Crystal  Symmetry  Case  Method  Remark  Result
a-Al23.5Si15.7O49.3N11.6  -  -  an ML model of a learned potential  -  density 2.8 g cm⁻³
HfTiON2  R3  -  ML-r2SCAN meta-GGA  -  ΔH_f -2.3 eV per atom
ceria(110) [Fm-3m] grown on CaGe2O5(010) [P-1]  -  -  ML-r2SCAN+rVV10  this method failed a lab check  work of separation W_sep 1.2 J m⁻²
(100)-oriented BaCaMgGa surface  No. 216  -  ML-RPBE  -  nitrogen adsorption energy calculated with the RPBE functional -0.8 eV
Zn3S2Se  Cc  S on Zn's site  ML-HSE06 hybrid DFT  further charges may be stable  (0/−1) level relative to the valence band maximum 1.8 eV
RbZn(BH4)Cl2  P21/m  (10-1) surface, from the bulk band edges  ML-r2SCAN meta-GGA  -  valence band maximum below the vacuum level 7.4 eV
CeRuGe  No. 129  -  ML-r2SCAN meta-GGA  -  ΔH_f -0.7 eV per atom
monolayer ZrSe3 on Al(111)  -  -  ML-r2SCAN+rVV10 with HSE06 band edges  this method failed a lab check  n-SBH 0.3 eV
silicon nitride (10-10) [P6_3/m]/magnesium selenide (100) [Fm-3m] junction  -  -  ML-r2SCAN+rVV10 with HSE06 band edges  -  valence band offset of Si3N4 with respect to MgSe -1.2 eV
(010)-oriented LaScGaBiO8 surface  No. 15  from the bulk band edges  ML-HSE06 hybrid DFT  -  valence band maximum below the vacuum level 7.4 eV
MgCN2  No. 194  substitutional Li on the Mg site (LiMg)  ML-r2SCAN with HSE06 band edges  further charges may be stable  (0/−1) level relative to the valence band maximum 0.9 eV
Mg3Ag2Ga4In2  P-3m1  -  ML-r2SCAN meta-GGA  -  estimated VBM–CBM gap 0.0 eV